Mg3Rh4In intermetallic [R-3m] by ML-r2SCAN meta-GGA => bulk modulus K 141 GPa